formula, space group, case, theory, remark, result
amorphous HfO2 covered by HfLa, -, -, ML-r²SCAN, a learned potential made the glass, unrelaxed work of separation 2.99 J/m²
amorphous SiO2 covered by crystalline Pt3W, -, -, ML-r²SCAN, a learned potential made the glass, unrelaxed work of separation 0.91 J/m²
BiAl0.5Lu0.5O3/BaHf0.25Ge0.75O3 on LaScO3(001), -, -, an ML model of a dielectric-dependent hybrid + spin-orbit coupling, this method failed a lab check, electron barrier from the first layer into the second -0.74 eV
Ga4CsSe7, C2/m, -, ML-HSE, -, estimated band gap 2.30 eV
Ca3GeO5, P4/ncc, -, ML-HSE, -, energy of formation -2.69 eV/atom
alpha-aluminum, -, strontium dissolved at low concentration, ML-r²SCAN, -, heat of solution from its element 1.71 eV
In0.6875Al0.1875Ga0.125As/ZnSe on InP(001), -, -, ML-HSE06 + spin-orbit coupling, this method failed a lab check, hole barrier from the first layer into the second 0.67 eV
"interface between ZrVSi and Si(001), with Sb segregated at the interface", -, -, ML-r²SCAN, -, interface energy 0.87 J/m²
Sr7FeO16, Cm, -, ML-PBE0, -, estimated band gap 3.78 eV
In2AuAgSe4 (101) surface, I-42m, -, ML-r²SCAN, -, work function 5.28 eV
Ca3Y4O9, R3, (10-17) surface, ML-GGA-PBEsol, -, surface energy 1.16 J/m2
Fm-3m TiN(100) on Cmcm Ca3VN3(001), -, -, ML-r2SCAN+rVV10 with HSE06 band edges, this method failed a lab check, electron barrier 0.53 eV
CdS0.625Se0.375/In0.625Al0.375As on GaSb(110), -, -, ML-HSE06 + spin-orbit coupling, this method failed a lab check, hole barrier from the first layer into the second -0.99 eV
Fe7Pd2, P-3m1, (0001) surface, ML-r²SCAN, -, surface energy 1.78 J/m2
ZnC3S4, P-43n, -, ML-r2SCAN+rVV10, -, estimated band gap 3.05 eV
interface between Mg5Ga2 and GaN(000-1), -, -, ML-r2SCAN with HSE06 band edges, this method failed a lab check, electron barrier 0.50 eV
Si0.6875Ge0.3125/Si0.1875Ge0.8125 on Si(110), -, -, ML-HSE06 + spin-orbit coupling, this method failed a lab check, hole barrier from the first layer into the second -0.53 eV
Sr(111) on LaInO3(001) (orthorhombic perovskite structure), -, -, ML-r2SCAN+rVV10, this method failed a lab check, work of separation 1.91 J/m²
TaCuCs2Se4, P2/c, -, ML-r²SCAN, -, shear modulus 6.5 GPa
amorphous Sr0.5Ti0.5O0.91N0.39/4H-SiC insulator-semiconductor interface, -, -, ML-r2SCAN with hybrid band edges, a learned potential made the glass; this method failed a lab check, electron barrier -0.01 eV
interface between Be2Fe and Si(111), -, -, ML-r²SCAN, -, interface energy 1.56 J/m²
PuRb2O2N4 (001) surface, C2/m, from the bulk band edges, ML-r2SCAN+rVV10, -, ionization energy 2.67 eV
Zr4TiTa, F-43m, -, ML-r²SCAN, -, bulk modulus 106 GPa
Ta4Pt2N3, P6_3/mmc, -, "ML-r2SCAN, from the Fermi surface", -, mean plasma frequency 3.77 eV
GaYTeO6, P-31c, -, ML-HSE, -, estimated band gap 5.33 eV
interface between Ti2AlN and CdSe(10-10), -, -, ML-r²SCAN, -, interface energy -0.99 J/m²
GaY, Pm-3m, "neutral Ga vacancy, Ga-rich", ML-r²SCAN, -, defect formation energy 1.00 eV
amorphous As50Si20Te30, -, -, ML-r2SCAN with HSE06's shift, a learned potential made the glass; this method failed a lab check, estimated Tauc gap 0.93 eV
AuRbTe (103) surface, Pmma, -, ML-r²SCAN, -, surface energy 0.22 J/m2
interface between Hf2Au and 3C-SiC(001), -, -, ML-r²SCAN, -, interface energy 1.45 J/m²
Be(0001) on V2O5(001), -, -, ML-r2SCAN+rVV10, this method failed a lab check, work of separation 1.75 J/m²
ScSrBa11Sb9, Cmcm, temperature: 300, ML-r²SCAN, -, mean lattice thermal conductivity with one isotope of each element at 300 K by the Boltzmann equation in r2SCAN 0.59 W/(m K)